Properties predicted by machine learning for known or invented materials (not first-principles results):

a crystalline SnN gate on amorphous HfSiO4 was studied in ML-r2SCAN (remark: a learned potential made the glass), where its unrelaxed work of separation equals 0.64 J m⁻². C8H7PrO9 (011) (P-1) (from the bulk band edges) was studied in ML-r2SCAN+rVV10 (remark: 4f levels left out), where its IP equals 6.77 eV. BaMg6Sb2Si2 (R-3m) (temperature: 300) was studied in ML-r2SCAN, where its lattice contribution to the thermal conductivity at 300 K (directional average, single isotope per element, r2SCAN + BTE) equals 3.4 W m⁻¹ K⁻¹. Within ML-r2SCAN with hybrid band edges, the 4H-SiC/amorphous Ba2P2O7 interface (remark: a learned potential made the glass; this method failed a lab check) is found to have an electron barrier height of 2.19 eV.